A fitted model's guesses for known or invented materials.

ML-r2SCAN+D4 run on monoclinic dichromium tritelluride (P2_1/c) finished: estimated bandgap = 0.00 eV
ML-r2SCAN+rVV10 run on orthorhombic Y3Pd2Cu3(100) (Cmcm) finished: surface formation energy = 1.50 J m-2
ML-r2SCAN meta-GGA run on Sc3NSe (Cmcm) finished: r2SCAN plasma frequency = 2.77 eV
ML-r2SCAN+rVV10 with HSE06 band edges run on Pm-3m SmRh(111) on P-3m1 AgScSe2(10-10) (remark: this method failed a lab check; 4f levels left out) finished: Schottky barrier to the conduction band = 0.54 eV
ML-r2SCAN with HSE06 band edges run on interface between Au5Sn and β-Ga2O3(100) (remark: this method failed a lab check) finished: Schottky barrier to the conduction band = 0.61 eV
ML-r2SCAN meta-GGA run on Ga2AlAsSe3 (P1) finished: hole effective mass = 0.69 mₑ
ML-r2SCAN+rVV10 run on Rb2InGe4As7 (P21/m), (100) surface finished: ionization potential (IP) = 2.90 eV
ML-r2SCAN meta-GGA run on orthorhombic Co6Cu4Ni5Pt5 (Imm2) finished: ΔH_f = -0.06 eV atom⁻¹
ML-r2SCAN+rVV10 run on amorphous Al44Ge42Si14 oxide (remark: a learned potential made the glass) finished: ρ = 3.46 g/cm3
ML-r2SCAN+rVV10 run on monoclinic NaHf5S8 (P2/m) (remark: without LO-TO splitting) finished: highest-frequency Γ mode without LO–TO splitting = 369 1/cm
ML-r2SCAN with HSE06's shift run on non-crystalline Zr0.67B0.18La0.15O1.835 (remark: a learned potential made the glass; this method failed a lab check) finished: estimated Tauc bandgap E_g = 5.24 eV
ML-r2SCAN meta-GGA run on CaFe2O4-type NaAlGeO4 finished: low-frequency dielectric constant = 7.5
ML-r2SCAN+rVV10 run on PdBi2 contact to monolayer MoTe2 finished: unrelaxed interfacial cleavage energy = 0.35 J m-2
ML-r2SCAN+U run on rhombohedral KCu2Pd8Rh2O16 (R-3m) finished: ΔH_f = -0.79 eV atom⁻¹
ML-HSE06+SOC run on Si0.3125Ge0.6875/MgS interface grown on MgS(001) (remark: this method failed a lab check) finished: CBM of the second layer relative to the first layer = 0.48 eV
ML-r2SCAN+rVV10 run on trigonal CaMg2N2(0001)/orthorhombic BeSiN2(010) stack (remark: this method failed a lab check) finished: work of separation (WoS) = 2.15 J m-2